Surrogate-model predictions for real and hypothetical materials (not simulated directly)

crystal, method, result
orthorhombic LaYO3(001) covered by tetragonal MgF2(100), ML-r2SCAN+rVV10 with HSE06 band edges, valence band lineup (MgF2 measured from LaYO3) -3.43 eV
Al(Au) alloy at 400 K, ML-r2SCAN, intergranular segregation free energy -0.47 eV